Surrogate-model predictions for real and hypothetical materials (not first-principles results)

## C8H16O4 in No. 79
ML-DFT-HSE06 results
estimated bandgap energy: 7.5 eV

## BeSmAl3O7 in No. 35
ML-DFT-HSE06 results
remark: 4f levels left out
estimated bandgap energy: 6.2 eV

## CaSnGeSi2 in No. 119
ML-DFT-HSE06 results
estimated bandgap energy: 0.0 eV

## Sr7GeTa32O88 in No. 149
ML-DFT-HSE06 results
estimated bandgap energy: 4.1 eV

## Ca2InVO6 in C2/m
ML-DFT-HSE06 results
estimated bandgap energy: 3.2 eV

## CdAl2GeP4 in I-42m
ML-evGW0 results
estimated bandgap energy: 2.5 eV

## In6GaBi2 in No. 38
ML-DFT-HSE06 results
estimated bandgap energy: 0.0 eV

## NiSc2RuTe2 in No. 122
ML-DFT-HSE06 results
estimated bandgap energy: 0.8 eV

## Na2GaMnF8 in No. 47
ML-DFT-HSE06 results
estimated bandgap energy: 3.9 eV

## BiNaMgS3 in No. 11
ML-DFT-HSE06 results
estimated bandgap energy: 2.4 eV

## Y4Zr4TlSb in No. 31
ML-DFT-HSE06 results
estimated bandgap energy: 0.0 eV

## Sc2S3 in R3c
ML-DFT-HSE06 results
estimated bandgap energy: 2.5 eV

## C17H17ClN2O in No. 2
ML-DFT-HSE06 results
estimated bandgap energy: 3.7 eV

## GePd2Ca4 in P21/c
ML-DFT-HSE06 results
estimated bandgap energy: 0.0 eV

## RaFe2Te4 in No. 62
ML-DFT-HSE06 results
estimated bandgap energy: 0.6 eV

## Cu6Ag6Te2SeO15 in P21/m
ML-GW (G0W0 from HSE06) results
estimated bandgap energy: 1.8 eV

## Th3PN3 in No. 136
ML-DFT-HSE06 results
estimated bandgap energy: 1.5 eV

## GdY16ScFe6O36 in No. 8
ML-DFT-HSE06 results
estimated bandgap energy: 4.1 eV

## CaGa2GeP4 in I-4
ML-DFT-HSE06 results
estimated bandgap energy: 1.5 eV

## BeIn2SiO6 in No. 5
ML-DFT-HSE06 results
estimated bandgap energy: 4.0 eV

## CsTlRuF6 in No. 149
ML-DFT-HSE06 results
estimated bandgap energy: 2.4 eV

## Hf15VO32 in P1
ML-DFT-HSE06 results
estimated bandgap energy: 3.3 eV

## LiCe3PrIr4 in No. 157
ML-DFT-HSE06 results
remark: 4f levels left out
estimated bandgap energy: 0.0 eV

## Sr3VO5 in No. 74
ML-DFT-HSE06 results
estimated bandgap energy: 2.6 eV

## MgCd2TeO6 in No. 2
ML-DFT-HSE06 results
estimated bandgap energy: 3.2 eV

## Li4ZrSc2Co3Sn10 in No. 2
ML-DFT-HSE06 results
estimated bandgap energy: 0.0 eV

## Hf2Cu2Sn2O7 in No. 1
ML-DFT-HSE06 results
estimated bandgap energy: 1.7 eV

## CsAgCoS3 in No. 63
ML-DFT-HSE06 results
estimated bandgap energy: 0.1 eV

## AlTa3O9 in No. 15
ML-DFT-HSE06 results
estimated bandgap energy: 5.8 eV

## Sr3V2O2S6 in No. 12
ML-G0W0 with spin-orbit coupling results
estimated bandgap energy: 2.4 eV

## YMg2NbO6 in Immm
ML-DFT-HSE06 results
estimated bandgap energy: 4.6 eV

## Sr2AgGeO5 in No. 201
ML-DFT-HSE06 results
estimated bandgap energy: 1.5 eV